# Estimates from a network trained on simulations for real and hypothetical materials (not simulated directly)

compound & method & remark & work of separation [J/m²] \\
\hline
pyroxene-type BiGaO$_3$(010)/L12 NbRh$_3$(111) stack & ML-r²SCAN+rVV10 & this method failed a lab check & 1.43 \\
tetragonal TiAl$_3$(112)/monoclinic HfZrO$_4$(001) [ferroelectric hafnia (100)] stack & ML-r²SCAN+rVV10 & this method failed a lab check & 1.98 \\
cubic AgCl(100)/mullite-type Bi$_2$Al$_4$O$_9$(001) stack & ML-r²SCAN+rVV10 & this method failed a lab check & 0.52 \\
I-42d ZnSnP2(110) on I-42d AgGaTe2(110) & ML-r²SCAN+rVV10 & this method failed a lab check & 1.02 \\
hexagonal Mg(0001)/β-Ba$_2$TiO$_4$(010) stack & ML-r²SCAN+rVV10 & this method failed a lab check & 0.54 \\
bcc V(110)/hexagonal Hf(10$\bar{1}$1) stack & ML-r²SCAN+rVV10 & this method failed a lab check & 4.40 \\
trigonal ZrTe$_2$(0001)/hexagonal PrBr$_3$(11$\bar{2}$0) stack & ML-r²SCAN+rVV10 & this method failed a lab check & 0.16 \\
TiO$_2$(100) [P4$_2$/mnm]/cubic ZrOS(110) stack & ML-r²SCAN+rVV10 & this method failed a lab check & 1.12 \\
hexagonal Ni$_3$N(0001)/TiO$_2$(100) [P4$_2$/mnm] stack, lattice match 2 & ML-r²SCAN+rVV10 & this method failed a lab check & 1.42 \\
I41/amd In2S3(001) on Pnma YScO3(110) & ML-r²SCAN+rVV10 & this method failed a lab check & 1.16 \\
tetragonal Nb$_3$Si(110)/rhombohedral CaSnF$_6$(01$\bar{1}$2) stack & ML-r²SCAN+rVV10 & this method failed a lab check & 2.58 \\
MoSi2-type TaNi$_2$(112)/AuPo(100) [Fm$\bar{3}$m] stack & ML-r²SCAN+rVV10 & this method failed a lab check & 2.96 \\
Pm-3m SrTiO3(100) on P-4m2 InGaP2(001) [zincblende (100)] & ML-r²SCAN+rVV10 & this method failed a lab check & 1.28 \\
hexagonal Mg(0001)/cubic TiN(100) stack & ML-r²SCAN+rVV10 & this method failed a lab check & 1.04 \\
rhombohedral NaTmS$_2$(10$\bar{1}$4)/cubic K$_2$O(110) stack & ML-r²SCAN+rVV10 & this method failed a lab check & 1.00 \\
L-Mg$_2$NF(001)/hexagonal CuI(10$\bar{1}$0) stack & ML-r²SCAN+rVV10 & this method failed a lab check & 0.59 \\
P63/mmc Ti2AlC(0001) on Pnma SrH2(001) & ML-r²SCAN+rVV10 & this method failed a lab check & 1.79 \\
hexagonal Sm(0001)/cubic CdTe(110) stack & ML-r²SCAN+rVV10 & this method failed a lab check & 1.70 \\
F-43m ZnSe(110) on Pnma Sr2Ge(100) & ML-r²SCAN+rVV10 & this method failed a lab check & 1.13 \\
monoclinic Ni$_3$Sn$_4$(100)/tetragonal AgGaS$_2$(101) stack & ML-r²SCAN+rVV10 & this method failed a lab check & 1.64 \\
rock-salt LiF(100)/tetragonal Bi$_2$O$_2$Se(103) stack & ML-r²SCAN+rVV10 & this method failed a lab check & 0.35 \\
rock-salt LiF(100)/tetragonal TlInTe$_2$(100) stack & ML-r²SCAN+rVV10 & this method failed a lab check & 0.18 \\
Fd-3m Lu2Ti2O7(100) on Pnnm In4Te3(010) & ML-r²SCAN+rVV10 & this method failed a lab check & 0.60 \\
hexagonal Co(0001)/tetragonal ZnGeP$_2$(110) stack & ML-r²SCAN+rVV10 & this method failed a lab check & 2.52 \\